Estimated by a model fitted to DFT

compound & system & functional & remark & (+/0) level relative to the valence band maximum [eV] \\
\hline
monoclinic Ga₂O₃ & complex formed by substitutional Re on the Ga site and substitutional La on the Ga site & surrogate HSE06 & shallow levels aren't counted & 3.55 \\